Estimates, from a fitted model

# ML-estimated band gap [eV]; ML-estimated linear thermal expansion coefficient [10⁻⁶/K]; ML-estimated volume per atom [Å³/atom]; ML-estimated thermal conductivity [W/(cm K)]
ReK$_2$Cl$_9$ 1.93 37.2 27.5 0.0077
Eu0.15BiP3Pb2.85O12 3.82 13.8 14.37 0.013
Tb$_4$TiS$_4$O$_4$ 0.97 11.1 17.37 0.017
PbLuK$_5$O$_5$ 2.92 21.6 20.4 0.011
Cd2.25HfSe7Zn0.75 1.59 11.1 24.8 0.0072
Cd$_4$SiTe$_6$ 1.54 9.6 31.8 0.009
La$_{0.8}$Cr$_{0.2}$F$_3$ 5.07 14.7 13.97 0.017
Na$_2$S$_6$Si$_{0.4}$Sn$_{1.6}$Zn 2.91 14.2 24.8 0.012
Si0.95Sn0.05 0.96 2.9 20.8 0.34
Rb$_{0.15}$K$_{0.85}$AuI$_4$O$_{12}$ [P1] 2.69 28.3 16.34 0.010
CsPbI$_{1.81}$Br$_{1.19}$ 2.07 32.0 43.0 0.0025
FeBa$_2$O$_3$F 2.40 13.3 16.15 0.027
Na2Be4B4S11 3.83 14.4 17.99 0.037
Bi$_2$InClSe$_4$ 1.12 16.8 26.5 0.0055
AlK$_3$Si$_2$S$_7$ [P6$_3$/mcm] 3.69 21.7 25.1 0.011
Hg$_2$SnCs$_8$Br$_{10}$Cl$_6$ 3.13 35.4 37.9 0.0027
La$_{0.93}$Ce$_{0.07}$P$_3$O$_9$ 7.81 9.0 13.75 0.031
Ba$_{0.39}$Sr$_{0.61}$TiO$_3$ 3.36 10.2 12.28 0.043
Na$_2$CdSi$_2$O$_6$ 4.88 11.2 12.94 0.025
Sr$_{0.05}$Pb$_{0.95}$O$_{1.968}$ [P4$_2$/mnm] 1.70 4.7 14.03 0.09
Ga$_{0.023}$In$_{0.13}$B$_{0.207}$C$_{0.64}$N [P6$_3$mc] 4.17 9.2 14.91 0.063
Mg0.45Zn2.55N2 1.75 13.1 11.46 0.061
SmBi2Se4F 0.77 16.4 24.9 0.0068
CaBiI0.9F0.1O2 3.19 17.1 21.4 0.012